Rough figures, taken from calculations and perturbed at random

monoclinic HfO2 in P21/c, Ba_Hf-Y_Hf complex by approximate HSE06 (remark: Ba_Hf–Y_Hf(-1) has rearranged away from the named sites; the host may rearrange around Ba_Hf–Y_Hf(-1)) → transition level above valence band (-1/-3) 1.86 eV
theta-Al2O3, V_O defect in the first coordination shell of the V_O defect by approximate HSE06 (remark: at or just beyond a band edge in HSE06) → transition level above valence band (-1/-2) 6.82 eV
α-quartz SiO2, C on O's site next to interstitial F by approximate HSE06 (remark: C_O–F_i can rearrange into a lower defect) → transition level above valence band (0/-1) 5.43 eV